Machine-learning estimates, not calculations

We ran surrogate r²SCAN+rVV10 on tetragonal CsAgO(101) with a tetragonal Hf₃Si₂(111) overlayer (remark: this method failed a lab check: work of separation) and found that its work of separation is 1.81 J/m².
We ran surrogate r²SCAN+rVV10 on Fm-3m Al(111) on R-3m RbHoO2(10-11) (remark: this method failed a lab check: work of separation) and found that its work of separation is 0.54 J/m².
We ran surrogate r²SCAN+rVV10 on I-4 ZnAl2Se4(100) on P63mc ZnO(11-20) and found that its work of separation is 0.45 J/m².
When monoclinic HfS₃(001) with a cubic Laves phase PrMg₂(110) overlayer is calculated with surrogate r²SCAN+rVV10 (remark: this method failed a lab check: work of separation), the work of separation is 2.11 J/m².
We ran surrogate r²SCAN+rVV10 on Pm-3m Ni3Si(110) on Fddd SrN6(011) (remark: this method failed a lab check: work of separation) and found that its work of separation is 1.16 J/m².
When rhombohedral PdCoO₂(0001) with a body-centered cubic Ta(110) overlayer is calculated with surrogate r²SCAN+rVV10, the work of separation is 6.08 J/m².
We ran surrogate r²SCAN+rVV10 on tetragonal CuBSe₂(101) with a monoclinic Y₂MoO₆(100) overlayer and found that its work of separation is 0.85 J/m².
We ran surrogate r²SCAN+rVV10 on rhombohedral RbLaS₂(101̄4) with a rhombohedral NaScO₂(101̄4) overlayer and found that its work of separation is 0.59 J/m².
When hexagonal MgTe(112̄0) with an orthorhombic BaZnOS(011) overlayer is calculated with surrogate r²SCAN+rVV10, the work of separation is 0.5 J/m².
When an Ir(111)/C-terminated WC(0001) stack is calculated with surrogate r²SCAN+rVV10 (remark: this method has passed no lab check, and failed one on pairs that react), the work of separation is 5.6 J/m².
When delafossite PtCoO₂(0001) with an orthorhombic Ni₃B(001) overlayer is calculated with surrogate r²SCAN+rVV10, the work of separation is 5.63 J/m².
When rhombohedral Sr₂NBr(0001) with a monoclinic Zn₂V₂O₇(110) overlayer is calculated with surrogate r²SCAN+rVV10, the work of separation is 0.33 J/m².
When a Sb(0001)/RuSi(110) stack is calculated with surrogate r²SCAN+rVV10 (remark: this method has passed no lab check, and failed one on pairs that react), the work of separation is 1.12 J/m².
When orthorhombic ZrPtGe(101) with a cubic Fe(100) overlayer is calculated with surrogate r²SCAN+rVV10, the work of separation is 3.81 J/m².
We ran surrogate r²SCAN+rVV10 on tetragonal XeF₂(101) with a B1 CdO(100) overlayer and found that its work of separation is 0.4 J/m².
When bct In(101) with a trigonal Ag₂F(101̄0) overlayer is calculated with surrogate r²SCAN+rVV10, the work of separation is 1.49 J/m².
When tetragonal AgLaOS(001) with a rhombohedral NiS(112̄0) overlayer is calculated with surrogate r²SCAN+rVV10 (remark: this method failed a lab check: work of separation), the work of separation is 1.03 J/m².
We ran surrogate r²SCAN+rVV10 on R-3m RbTmS2(0001) on R-3m RbSmO2(10-14) and found that its work of separation is 0.4 J/m².
When SiO₂(110) [I4̄2d] with a cubic LaZn(110) overlayer is calculated with surrogate r²SCAN+rVV10 (remark: this method failed a lab check: work of separation), the work of separation is 2.34 J/m².
When monoclinic SrBiO₃(101̄) with a hexagonal AlB₂(101̄1) overlayer is calculated with surrogate r²SCAN+rVV10 (remark: this method failed a lab check: work of separation), the work of separation is 3.61 J/m².
When P63/mmc Pt2B(0001) on I4/m Zr5Te4(110) is calculated with surrogate r²SCAN+rVV10, the work of separation is 2.19 J/m².
We ran surrogate r²SCAN+rVV10 on cubic NdSe(100) with a cubic FeNi₃(100) overlayer and found that its work of separation is 2.47 J/m².
When cubic LaN(100) with a monoclinic Hf₂Te(001) overlayer is calculated with surrogate r²SCAN+rVV10 (remark: this method failed a lab check: work of separation), the work of separation is 1.51 J/m².
When Immm Ti3B4(001) on Pnma Ca3SiO(001) is calculated with surrogate r²SCAN+rVV10 (remark: this method failed a lab check: work of separation), the work of separation is 0.93 J/m².